Source of all values: a machine-learned model estimating the named method's output, not calculations or measurements. Some random noise has been added.

In the ML-HSE06 description of a defect pair in silicon with one Cu atom in an interstitial position next to Re occupying one Si site, the neutral complex binding energy is 1.78 eV.
For Pd(111) bonded to B-type pentoxide-type Ta2O5(100) with 10.3 B atoms per square nanometre in between (remark: this method failed a lab check: a work of adhesion's change between two substrates), the separation energy per unit area (after relaxation, impurity kept on the side that minimizes the energy) at the ML-r2SCAN+rVV10 level of theory is about 0.77 J/m2.
If you need the interstitial-to-cluster binding energy for a single Na interstitial held at a vacancy with four Ga on neighbouring lattice sites in germanium (remark: all defects neutral), ML-HSE06 gives 1.6 eV.
The segregation energy (final minus initial energy as the dopant leaves the semiconductor interior for the best interface site) that ML-r2SCAN assigns to the Mo interstitial located at the Si(110)/LaGe (relaxed from COD 7222537) boundary (remark: an idealized interface) is -2.1 eV.
Note on rhombohedral trifluoride-type AlF3(10-10) coated with Ti(0001), with 5.0e14 Cr atoms per square centimetre at the boundary (remark: not checked against measurements): interfacial work of separation with ML-r2SCAN is 1.1 J/m2.
We report the ML-r2SCAN work of separation after relaxation for the Au(111)/FeSi-type CoSi(110) interface with 7.4e14 atoms/cm² of B (remark: not checked against measurements) as 1.4 J/m2.
For reference, the ML-r2SCAN interfacial segregation energy for an extra Ni atom between lattice sites at the Ir/Si(001) interface (remark: an idealized interface) is -1.53 eV.
ML-r2SCAN predicts the segregation energy (negative when the best interface site is more stable than a site inside the semiconductor) for Be at a site normally held by Si at the interface of Si(001) with an overlayer of Y5Sn3 (remark: an idealized interface) to be about -2.0 eV.
ML-HSE06 predicts the neutral-state binding energy for the Zn-on-Zr substitution in the first coordination shell of an extra Ag atom between lattice sites in ZrO2 (P21/c) to be 4.86 eV.
When a defect pair in In0.5Ga0.5As, with In and Ga in alternate (001) planes (the real alloy is mostly random) with a single Ta atom replacing In next to one Fe atom in place of a host In atom is treated with ML-HSE06, the neutral-state binding energy is about 0.5 eV.
Turning to one Na atom in an interstitial position where Bi meets Si(001) (remark: an idealized interface), the ML-r2SCAN segregation energy (best interface site versus semiconductor bulk, negative values favour pile-up) amounts to about -2.0 eV.
ML-HSE06 binding energy for substitutional Ru on the Si site directly beside Pd at an interstitial site in silicon (remark: all defects neutral): 1.40 eV.
For SiGe, ordered as zinc blende (the real alloy is random) with one Ru atom in place of a host Ge atom sitting right next to W at a site normally held by Ge, the neutral complex binding energy expected from ML-HSE06 is 0.3 eV.
Entry for the Cr(110)/rock salt-type NaF(001) interface after the addition of S impurities at 1.6e14 cm⁻² (remark: not checked against measurements): ML-r2SCAN relaxed film-substrate work of separation = 0.05 J/m².
Density functional theory with ML-HSE06 puts the neutral-pair binding energy (positive when the pair is more stable than its separate neutral parts) for P at a site normally held by Te adjacent to one Zn atom in an interstitial position in zinc-blende CdTe at 1.5 eV.
Based on ML-r2SCAN, the segregation energy (dopant energy at the best interface site minus that inside the semiconductor) for Cu at an interstitial site sitting between the HfB2 film and the Si(001) surface (remark: an idealized interface) is estimated at -1.21 eV.
Checked the ML-HSE06 pair binding energy (neutral charge states, negative if unbound) for Sc at an interstitial site and substitutional Li on the Y site on neighbouring sites in Y2O3 (Ia-3) and got 9.01 eV.
ML-HSE06 | a single Si vacancy in the first coordination shell of La occupying one Si site in orthorhombic Si2N2O | pair dissociation energy (energy needed to split the neutral pair into isolated neutral defects) | about 4.2 eV
